Crystal & Symmetry & Theory & c-axis refractive index at 589 nm \\
\hline
CsKMo2O7 & P4/mmm & ML-r²SCAN shifted to the HSE06 gap & 1.90 \\
CsTiP2O7 & P2_1/c & ML-r²SCAN+U shifted to the HSE06 gap & 1.69 \\
SrCa2Zr2O7 & Imm2 & ML-r²SCAN shifted to the HSE06 gap & 1.98 \\
CaIrF6 & R-3 & ML-r²SCAN shifted to the HSE06 gap & 1.63 \\
Cs2K2Os2Br10O & P-4 & ML-r²SCAN shifted to the HSE06 gap + spin-orbit coupling & 2.21 \\
Ca3MnCl8 & R-3m & ML-r²SCAN+U+rVV10 shifted to the HSE06 gap & 1.71 \\
K5NiO2Se & P4/mmm & ML-r²SCAN+rVV10 shifted to the HSE06 gap & 1.77 \\
Gd2CrSbO7 & Imma & ML-r²SCAN+U shifted to the HSE06 gap & 2.06 \\
LiNd(CO3)2 & R-3 & ML-r²SCAN shifted to the HSE06 gap & 1.61 \\
(CH4)2H2As2O6 & Pccn & ML-r²SCAN+rVV10 shifted to the HSE06 gap & 1.67 \\
Zn3AlSb3 & Pnma & ML-r²SCAN shifted to the HSE06 gap + spin-orbit coupling & 5.21 \\
Sn2Hg3Sb6PdSe24 & P-1 & ML-r²SCAN+rVV10 shifted to the HSE06 gap & 3.68 \\